Y4Cu8Si2Sn3Ge8 in P-4m2 / ML-r2SCAN / B_0: 96 GPa
Ho2Ga6Fe12Ru5 in I4/m / ML-revTPSS (remark: 4f levels left out) / estimated bandgap energy: 0.00 eV
Sc7Sb4As2S in C2/m / ML-r2SCAN / plasma energy ħω_p: 3.03 eV
amorphous Al41Ta29Si22Y8 oxide / ML-HSE06 (remark: a learned potential made the glass) / estimated band gap including tail states: 5.06 eV
Te62S38 glass / ML-r2SCAN (remark: a learned potential made the glass) / ε(0): 27.1
LaIn0.75Al0.25O3/YScO3 heterostructure, coherently strained to (001)-oriented K0.5Na0.5TaO3 / an ML model of a dielectric-dependent hybrid + spin-orbit coupling (remark: this method failed a lab check) / ΔE_v (LaAl0.25In0.75O3 relative to YScO3): 0.24 eV
Na4CdSn2Se6 in C2 / ML-r2SCAN / effective mass (holes): 1.64 m_0
Ca2Pt3Si2 (calcium platinum silicide) in Cmcm / ML-r2SCAN / plasma energy ħω_p: 3.27 eV
Ga4SbP3 in P-43m, interstitial P / ML-HSE06 (remark: further charges may be stable) / (0/1-) charge transition level above the VBM: 0.73 eV
CrBiGeO5 in Pnnm / ML-r2SCAN+U and HSE06 / high-frequency dielectric constant: 4.48
intermetallic Sr2Fe3Ga2 in C2/m / ML-r2SCAN / plasma energy ħω_p: 2.57 eV
PbSe (lead monoselenide) in Immm, V(Pb) migration, ion charge: 2, path: the easiest / ML-HSE06 on a learned potential's paths / barrier height for migration: 1.10 eV
Ta0.54Si0.39Y0.07O1.44N0.53 glass / ML-r2SCAN (remark: a learned potential made the glass) / energy of formation: -2.39 eV per atom
ScMgAl3 in Cmcm / ML-r2SCAN / plasma energy ħω_p: 4.33 eV
Hg2MgS3 in Cmc21, (310) surface / ML-r2SCAN+rVV10 / surface energy γ: 0.45 J m⁻²
LuBeAlO4 in Pnma / ML-r2SCAN / effective mass (holes): 2.33 m_0